Estimated by a model fitted to DFT

Compound	Space group	Case	Theory	Remark	Result
cubic Y2O3	-	Zn_Y substitution paired with a Ni interstitial	ML-HSE06	shallow levels aren't counted	transition level below conduction band (-1/-3) 0.46 eV
InGaZnO4	P2/m	nearest-neighbor pair of a Zn_Ga substitution and an In_Ga substitution, an ordered alloy	estimated HSE06	shallow levels aren't counted	CBM-referenced depth of ε(0/-1) 2.34 eV
3C-SiC	-	N_C-Y_C pair	ML-HSE06	shallow levels aren't counted	+1/0 transition level relative to the CBM (downward) 0.94 eV
bulk 2H-WS2	-	nearest-neighbour configuration of an interstitial Be atom and a single Br atom replacing S	estimated HSE06	shallow levels aren't counted	+2/+1 thermodynamic level below the CBM 1.14 eV
anatase TiO2	I41/amd	complex of an As atom occupying a Ti site and a C interstitial	surrogate HSE06	shallow levels aren't counted	depth of the +1/0 level below the CBM 0.13 eV
monoclinic ZrO2	-	nearest-neighbour configuration of the O vacancy and the P-on-O substitution	estimated HSE06	shallow levels aren't counted	CBM-referenced depth of ε(+7/+5) 3.43 eV
rhombohedral LaAlO3	R-3c	Fe on Al's site next to Fe on Al's site	ML-HSE06	shallow levels aren't counted	+2/+1 level below the conduction band minimum 4.65 eV
molybdenite (MoS2)	P63/mmc	complex of iodine in place of one sulfur atom and a molybdenum vacancy	ML-estimated HSE06	shallow levels aren't counted	transition level below conduction band (0/-1) 1.07 eV
wurtzite GaN	-	H_i defect and the Si-on-N substitution on neighbouring sites	ML-HSE06	shallow levels aren't counted	energy of the +2/+1 transition below the conduction band bottom 2.59 eV
HfSiO4	I41/amd	As on O's site next to Cd on Hf's site	ML-HSE06	shallow levels aren't counted	transition level below conduction band (-1/-2) 3.73 eV
θ-Al2O3	-	complex of Cu on the Al sublattice and Zn occupying one Al site at nearest-neighbour separation	estimated HSE06	shallow levels aren't counted	CBM-referenced depth of ε(+1/0) 6.11 eV
diamond	-	Bi on C's site next to a vacancy of C	estimated HSE06	shallow levels aren't counted	0/-1 level below the conduction band minimum 2.8 eV
h-BN	P63/mmc	nearest-neighbour pair of the B-on-N substitution and substitutional Cd on the B site	ML-estimated HSE06	shallow levels aren't counted	E_C − ε(0/-1) 2.35 eV
alpha-quartz SiO2	P3221	nearest-neighbour pair of substitutional Mg on the Si site and substitutional Sr on the Si site	ML-estimated HSE06	shallow levels aren't counted	E_C − ε(0/-1) 4.73 eV
SiGe, ordered as zinc blende (the real alloy is random)	-	interstitial N next to Sr on the Ge sublattice	surrogate HSE06	shallow levels aren't counted	CBM-referenced depth of ε(+1/0) 0.78 eV
wurtzite ZnO	-	Fe on Zn's site next to interstitial F	ML-predicted HSE06	shallow levels aren't counted	depth of the 0/-1 level below the CBM 0.22 eV
wurtzite AlN	P63mc	complex of a Sn_Al substitution and a C interstitial	estimated HSE06	shallow levels aren't counted	E_C − ε(+3/+2) 4.59 eV
m-HfO2	-	Ca on Hf's site next to Mo on Hf's site	surrogate HSE06	shallow levels aren't counted	depth of the 0/-1 level below the CBM 2.6 eV
rutile SnO2	-	Ag at a site normally held by Sn next to the Sn vacancy	ML-HSE06	shallow levels aren't counted	E_C − ε(+1/0) 2.15 eV
β-Si3N4	P63/m	one Mg atom in place of a host Si atom adjacent to one Cr atom in an interstitial position	ML-estimated HSE06	shallow levels aren't counted	transition level below conduction band (+2/+1) 5.16 eV
zinc-blende BAs	-	Hf substituting for B next to a F_i interstitial	ML-predicted HSE06	shallow levels aren't counted	transition level below conduction band (+2/0) 1.79 eV
sinoite (Si2N2O)	-	O_N substitutional defect as a nearest neighbour of the Si_N substitutional defect	ML-estimated HSE06	shallow levels aren't counted	+2/+1 level below the conduction band minimum 5.72 eV
MgO	Fm-3m	Ga on Mg's site next to interstitial vanadium (V, which isn't a vacancy)	surrogate DFT-HSE06	shallow levels aren't counted	transition level below conduction band (+3/+2) 3.1 eV
β-Ga2O3	C2/m	nearest-neighbour pair of F occupying one O site and I on the O sublattice	estimated HSE06	shallow levels aren't counted	transition level below conduction band (+3/+2) 3.89 eV